According to ML-DFT-HSE06, Nd2Ni2O5 (space group Pmn21) has a high-frequency dielectric constant of 4.79.
According to ML-DFT-r2SCAN, magnesium boronitride (space group P4/mmm, #123) has a high-frequency dielectric constant of 4.76.
According to ML-DFT-r2SCAN, Ta3AlN6 (space group Cm, #8) has a r2SCAN-calculated ε_inf of 9.0.
At the ML-DFT-HSE06 level, Tm5Ho15Ac12O48 (space group Pnma, #62) shows a high-frequency dielectric constant of 3.79.
At the ML-DFT-r2SCAN level, HfP4S12 (space group P1, #1) shows a r2SCAN-calculated ε_inf of 5.35.
At the ML-r2SCANh level, SiSeTe (space group P21/c) shows a high-frequency dielectric constant of 5.79.
At the ML-r2SCAN+U+rVV10 and HSE06 level, MnK2I4 (space group Pnma, #62) shows a high-frequency dielectric constant of 3.09.
At the ML-DFT-HSE06 level, MoZrO5 (space group I4/mmm, #139) shows a high-frequency dielectric constant of 3.73.
At the ML-DFT-r2SCAN level, TaKN2 (space group R-3m, #166) shows a r2SCAN-calculated ε_inf of 7.76.
According to ML-DFT-HSE06, CaZn3O4 (space group I-42m, #121) has a high-frequency dielectric constant of 3.53.
At the ML-DFT-r2SCAN level, K2YCuSe4S (space group P1) shows a high-frequency dielectric constant of 6.38.
At the ML-DFT-r2SCAN level, Sc4N2O3 (space group C2/m) shows a high-frequency dielectric constant of 5.61.
According to ML-DFT-r2SCAN, AgBSe2 (space group C2/m) has a r2SCAN-calculated ε_inf of 5.94.
According to ML-DFT-HSE06, Ca2Ba3O5 (space group C2/m, #12) has a high-frequency dielectric constant of 3.64.
At the ML-r2SCAN and HSE06 level, CdHg3Ca2O6 (space group P63/mcm, #193) shows a high-frequency dielectric constant of 4.01.
According to ML-DFT-r2SCAN, IrTlS2 (space group R-3m, #166) has a r2SCAN-calculated ε_inf of 13.1.
According to ML-DFT-r2SCAN, Bi2CaSb2O9 (space group R-3, #148) has a r2SCAN-calculated ε_inf of 4.55.
According to ML-DFT-r2SCAN, AlRbF3 (space group P41, #76) has a r2SCAN-calculated ε_inf of 2.24.
At the ML-r2SCAN and r2SCAN+rVV10 level, BiSnS2Br (space group P4/nmm, #129) shows a high-frequency dielectric constant of 14.5.
According to ML-DFT-r2SCAN, Sr2AgReO6 (space group P21/c) has a high-frequency dielectric constant of 5.99.
According to ML-DFT-r2SCAN, KSb2I7 (space group Fmm2, #42) has a high-frequency dielectric constant of 6.38.
At the ML-DFT-HSE06 level, InCuBa2S4 (space group C2, #5) shows a high-frequency dielectric constant of 5.27.
According to ML-r2SCAN and r2SCAN+rVV10, gold(II) sulfate (space group Pbca, #61) has a high-frequency dielectric constant of 3.80.
At the ML-r2SCAN and r2SCAN+rVV10 level, MgGa2Se2S2 (space group R-3m) shows a high-frequency dielectric constant of 5.66.
At the ML-DFT-HSE06 level, Lu3Y3SO14 (space group P-4m2, #115) shows a high-frequency dielectric constant of 3.61.
According to ML-DFT-HSE06, GdNaCs2Br6 (space group Fm-3m, #225) has a high-frequency dielectric constant of 2.90.
According to ML-DFT-HSE06, MoLa3O7 (space group Cmcm, #63) has a high-frequency dielectric constant of 4.67.
At the ML-HSE06, on the structure from r2SCAN level, Hf7Mg2O16 (space group R-3, #148) shows a high-frequency dielectric constant (HSE06) of 4.04.
At the ML-DFT-HSE06 level, KSc(SeS4)2 (space group C2/m) shows a high-frequency dielectric constant of 5.05.
According to ML-DFT-r2SCAN, WSr2O5 (space group C2/m, #12) has a high-frequency dielectric constant of 3.21.
According to ML-DFT-HSE06, Co3Cu4YO12 (space group Im-3, #204) has a high-frequency dielectric constant of 10.3.
At the ML-DFT-HSE06 level, InKAs2O7 (space group P-1, #2) shows a high-frequency dielectric constant of 2.80.